Surrogate-model predictions for materials that may not exist (not simulated directly)

ML-r2SCAN + SOC run on orthorhombic ordered Mg₀.₈Cd₀.₂Se in Pmma finished: spin-splitting coefficient αCB = 0.0000 eV Å
ML-r²SCAN run on monoclinic VHf₆Y₂N₉ in C2/m finished: density ρ = 11.0 g/cc
ML-HSE run on monoclinic ordered Cs₀.₇₅Na₀.₂₅Se in P2₁ finished: predicted SOC-corrected band gap = 1.92 eV
ML-r2SCAN+U+rVV10 run on monoclinic FeB₂F₈ in C2/m finished: largest phonon frequency in the Brillouin zone = 1299 cm⁻¹
ML-r²SCAN run on tetragonal Au₂AgFe₅Nb₃ in P4/mbm finished: small-sphere absorption in water over the 400–700 nm range = 11.6 μm²/μm³
ML-r2SCAN+U run on rhombohedral Mn₂SnGePd₂O₁₂ in R3̄ finished: TD derived from the average phonon frequency = 812 K
ML-r²SCAN run on TiNiSi-type SnPdLa finished: imaginary part of the interband dielectric function at 1 eV = 19.9
ML-r²SCAN run on Tm2CdPb3 in Cmmm finished: transverse sound velocity = 1.39 km/s
ML-r2SCAN+rVV10 run on tetragonal NbAs (001)/tetragonal SrS₂ (100) interface finished: shortest nearest-neighbour distance across the interface = 2.43 Å
ML-r²SCAN run on CuScSn2O7 in C2 finished: predicted derivative of the smallest direct gap with respect to ln V = -2.39 eV
ML-r²SCAN run on cubic MnNb₄C₂ in Im3̄m finished: transverse sound velocity = 3.97 km/s
ML-r²SCAN run on cubic AlFeMnV in F4̄3m finished: Pugh ratio (K/G) = 1.86
ML-r²SCAN run on K3CrO4 in Pmn21 finished: energy advantage of parallel spin alignment over the best alternative arrangement = 0 meV per magnetic atom
ML-r²SCAN run on trigonal Lu₂PF in P3 finished: cohesive energy Ec = 5.56 eV/atom
ML-r2SCAN+rVV10 run on CH7F5N6O2S in P-1 finished: V/N = 9.57 Å^3/atom
ML-r2SCAN+rVV10 and r2SCAN run on orthorhombic Al₅P₃Te₃ in Pmm2 finished: max. longitudinal piezo coefficient e = 0.15 C/m2
ML-r²SCAN run on trigonal Ca₂H₃Br in P3̄m1 finished: universal anisotropic index = 0.81
ML-r²SCAN run on monoclinic LaSr₂B₁₁O₂₀ in Cm finished: density ρ = 3.33 g/cc
ML-r²SCAN run on tetragonal AuPdMn in I4mm finished: optical reflectivity R at 550 nm = 50.8 %
ML-r2SCAN+U run on rhombohedral MnPtO₃ in R3̄, at 300 K finished: median group velocity of heat-carrying phonons = 2.81 km/s
ML-r2SCAN+rVV10 run on orthorhombic MnCuBi₂Se₅ in Cmc2₁ finished: T_Debye = 167 K
ML-r²SCAN run on monoclinic Pt₂Y₃Ge₄ in C2/m finished: fraction of daylight transmitted by a 10-nm-thick film = 30.9 %
ML-r²SCAN run on monoclinic NbBiO₄ in C2/c finished: V/N = 13.3 Å^3/atom
ML-r2SCAN+rVV10 run on zircon-type ZrSiO₄ (110)/orthorhombic Sb₂S₃ (100) interface finished: shortest nearest-neighbour distance across the interface = 2.62 Å
ML-r2SCAN+U run on rhombohedral V₂In₃F₉ in R3̄c finished: c-axis hole effective mass = 19.7 m₀
ML-r²SCAN run on monoclinic In₃MgY₆ in P2₁/m finished: ρ × λ (worst axis) = 57 ×10⁻¹⁶ Ω m²
ML-r²SCAN run on Ba3PdAl10O20 in C2/m finished: Frohlich coupling strength for holes = 7.5
ML-r²SCAN run on tetragonal SnMg₂SiAs₄ in I4̄2m finished: largest thickness-shear coupling k² = 0.1 %
ML-r²SCAN run on monoclinic AuNi₂Hf₂ in C2/c finished: optical reflectivity R at 550 nm = 51.1 %
ML-r²SCAN run on cubic YAuZr in F4̄3m finished: phonon contribution to the Helmholtz free energy (T = 100 K) = 15.4 meV atom⁻¹
ML-r2SCAN+rVV10 run on SiO₂ (100) [I4̄2d]/tetragonal SrO₂ (001) interface finished: interfacial dipole = 3.04 eV
ML-r²SCAN run on monoclinic Ti₃BaGe₂Te₂O₉ in C2/c finished: highest polar longitudinal optical phonon frequency = 906 cm⁻¹